At the ML-r2SCAN with spin–orbit coupling level, CuMg2GaSe4 (I-42m) shows a valence-band spin-splitting strength α_v of 0.1345 eV Å.

According to ML-r2SCAN with spin–orbit coupling, ZnBe2Ca2SiTe5Se2 (No. 147) has a valence-band spin-splitting strength α_v of 0.0000 eV Å.

According to ML-r2SCAN with spin–orbit coupling, sodium niobium selenide (NaNbSe2) (No. 194) has a valence-band spin-splitting strength α_v of 0.0000 eV Å.

According to ML-r2SCAN with spin–orbit coupling, C7H12Cl3SrO4P (P-1) has a valence-band spin-splitting strength α_v of 0.0000 eV Å.

At the ML-r2SCAN with spin–orbit coupling level, Ba2HgUS6 (Pna21) shows a valence-band spin-splitting strength α_v of 0.0878 eV Å.

According to ML-r2SCAN with spin–orbit coupling, Ac3BiW4S16 (P21/c) has a valence-band spin-splitting strength α_v of 0.0000 eV Å.

At the ML-r2SCAN with spin–orbit coupling level, MgKPO4 (No. 227) shows a valence-band spin-splitting strength α_v of 0.0000 eV Å.

According to ML-r2SCAN with spin–orbit coupling, Rb2Hf3O8(IO3)4 (I-4m2) has a valence-band spin-splitting strength α_v of 0.0741 eV Å.